Calculated results with some random noise added

According to approximate DFT-HSE06, Ca on Ga's site next to Sc on Ga's site in wurtzite GaN in P63mc has an association energy for neutral pair from neutral constituents (energy cost of separating the pair) of 0.02 eV.
According to approximate DFT-HSE06, C(O)-C(O) in polar orthorhombic hafnia in Pca2₁ (remark: the host may rearrange around C_O–C_O(+6); C_O–C_O(+6) may not be converged; a level of C_O–C_O may be missing) has an association energy for C(O)⁺³ + C(O)⁺³ ⇌ (C(O)–C(O))⁺⁶ (energy cost of separating the pair) of 1.63 eV.
At the approximate DFT-HSE06 level, C(As)-Si(As) in zinc-blende boron arsenide shows an association energy for neutral pair from neutral constituents (energy cost of separating the pair) of -0.43 eV.
According to approximate DFT-HSE06, Sr on Hf's site next to Ta on Hf's site in HfZrO4 in Pc (an ordered alloy) (remark: Sr_Hf–Ta_Hf(-6) can rearrange into a lower defect; some electrons of Sr_Hf–Ta_Hf(-6) may be the host's own; Sr_Hf–Ta_Hf(-6) may not be converged; some electrons of Ta_Hf(-4) may be the host's own) has an association energy for Sr(Hf)⁻² + Ta(Hf)⁻⁴ ⇌ (Sr(Hf)–Ta(Hf))⁻⁶ (energy cost of separating the pair) of -0.43 eV.
At the approximate DFT-HSE06 level, Fe(Ga)-S(O) in monoclinic gallium(III) oxide shows an association energy for neutral pair from neutral constituents (energy cost of separating the pair) of 0.42 eV.
According to approximate DFT-HSE06, Ca on Al's site next to Zn on Al's site in wurtzite AlN in P63mc has an association energy for Ca(Al)⁺¹ + Zn(Al)⁰ ⇌ (Ca(Al)–Zn(Al))⁺¹ (energy cost of separating the pair) of 0.67 eV.
According to approximate DFT-HSE06, Bi on Ge's site next to interstitial H in diamond-cubic Ge in Fd-3m has an association energy for neutral pair from neutral constituents (energy cost of separating the pair) of 1.57 eV.
According to approximate DFT-HSE06, F on O's site next to Hf on Si's site in α-quartz SiO2 in P3221 has an association energy for F(O)⁻¹ + Hf(Si)⁰ ⇌ (F(O)–Hf(Si))⁻¹ (energy cost of separating the pair) of 0.96 eV.
According to approximate DFT-HSE06, Mg(Si)-V(N) in β-silicon nitride in P6₃/m has an association energy for Mg(Si)⁰ + V(N)⁺¹ ⇌ (Mg(Si)–V(N))⁺¹ (energy cost of separating the pair) of 4.02 eV.
At the approximate DFT-HSE06 level, Hᵢ-Hᵢ in cubic cadmium telluride shows an association energy for EF = Ev + Eg/2 (energy cost of separating the pair) of 1.18 eV.
At the approximate DFT-HSE06 level, N(O)-V(Sc) in C-type scandia shows an association energy for N(O)⁺¹ + V(Sc)⁰ ⇌ (N(O)–V(Sc))⁺¹ (energy cost of separating the pair) of 5.06 eV.
At the approximate DFT-HSE06 level, Ca on Al's site next to La on Al's site in α-Al2O3 in R-3c (remark: the host may rearrange around Ca_Al–La_Al(+1)) shows an association energy for Ca(Al)⁰ + La(Al)⁺¹ ⇌ (Ca(Al)–La(Al))⁺¹ (energy cost of separating the pair) of 0.84 eV.